A fitted model's guesses for real and hypothetical materials (not calculations).

[ML-r2SCAN with HSE06 band edges] Zr₆FeAl₂ in contact with AlGaSb₂(001) (remark: this method failed a lab check): barrier height ΦBn = 0.40 eV
[ML-r2SCAN+rVV10] melt-quenched amorphous Si₀.₈Ba₀.₁₁Mg₀.₀₉OxNy (N/(N+O) = 0.59) (remark: a learned potential made the glass): elastic modulus (E) = 135 GPa
[ML-r2SCAN with HSE06 band edges] calcium molybdate (I4₁/a, tetragonal), Nb substituting for Mo (remark: further charges may be stable): (+/0) charge transition level above the VBM = 1.28 eV
[ML-HSEsol] K₅NaSn₃I₁₂ (Pm, monoclinic): predicted bandgap energy = 2.08 eV